Machine-learning estimates, not calculations

Crystal, Symmetry, Case, Theory, Remark, Result
bixbyite In2O3, "Ia-3, no. 206", lithium-zirconium pair (Li_In–Zr_In), surrogate HSE06, shallow levels aren't counted, trap depth Ec − Et (2+/1+) 2.29 eV
anatase TiO2, -, chlorine-lithium pair (Cl_O–Li_i), ML-estimated HSE06, shallow levels aren't counted, trap depth Ec − Et (8+/4+) 2.94 eV